These calculated values have been blurred a little, so none is exact

When the Sn_Hf-N_i complex in baddeleyite-type HfO2 is calculated with approximate HSE06 (remark: N_i can rearrange into a lower defect), the binding energy (positive if they attract) (between neutral defects) is 0.16 eV.

We ran approximate HSE06 on the Sc_Al-Sc_Al complex in AlN and found that its binding energy (positive if they attract) (Fermi level at the valence band's top) is -0.18 eV.

We ran approximate HSE06 on the Sc_Hf-Y_Hf complex in HfZrO4 [Pc] (compositionally ordered alloy) and found that its binding energy (positive if they attract) (between neutral defects) is 0.72 eV.

We ran approximate HSE06 on the In_Si-Ni_i complex in Si and found that its binding energy (positive if they attract) (Fermi level at mid-gap) is 0.31 eV.